Approximate values from a learned model for possibly hypothetical materials

When non-crystalline Te₀.₄₄Se₀.₃Si₀.₁₄Ge₀.₁₂ is calculated with ML-r2SCAN+D3 (remark: a learned potential made the glass), the per-atom formation energy is -0.10 eV/atom.

When amorphous Si40S60 is calculated with ML-r2SCAN+D3 (remark: a learned potential made the glass), the per-atom formation energy is -0.53 eV/atom.

We ran ML-r2SCAN meta-GGA on non-crystalline germanium yttrium oxynitride (Ge₀.₇₆Y₀.₂₄O₁.₃₄₄N₀.₃₅₇) (remark: a learned potential made the glass) and found that its per-atom formation energy is -2.10 eV/atom.

When amorphous Ga58Sr23Al19 oxynitride with 21% N is calculated with ML-r2SCAN meta-GGA (remark: a learned potential made the glass), the per-atom formation energy is -2.26 eV/atom.